Calculated results with some random noise added

| compound | symmetry | case | functional | result |
|---|---|---|---|---|
| α-Al2O3 | R-3c | Ca on Al's site next to Si on Al's site | approximate HSE06 | E_b for Ca_{Al}^{0} + Si_{Al}^{+} ⇌ (Ca_{Al}-Si_{Al})^{+} (positive = bound) 0.05 eV |
| alpha-gallium nitride | - | pair made of a B dopant on a Ga site and a Fe dopant on a Ga site | approximate HSE06 | E_b for B_{Ga}^{+} + Fe_{Ga}^{0} ⇌ (B_{Ga}-Fe_{Ga})^{+} (positive = bound) 0.03 eV |
| monoclinic hafnium oxide | - | pair made of a Nb dopant on a Hf site and a Si dopant on a Hf site | approximate HSE06 | E_b for Nb_{Hf}^{-} + Si_{Hf}^{0} ⇌ (Nb_{Hf}-Si_{Hf})^{-} (positive = bound) 0.08 eV |
| m-zirconia | - | pair made of a C dopant on an O site and a Sc dopant on a Zr site | approximate HSE06 | E_b for Fermi level at the conduction band minimum (positive = bound) -0.84 eV |
| c-silicon | - | pair made of a substitutional P impurity and a C interstitial defect | approximate HSE06 | E_b for P_{Si}^{+} + C_{i}^{-} ⇌ (P_{Si}-C_{i})^{0} (positive = bound) 0.76 eV |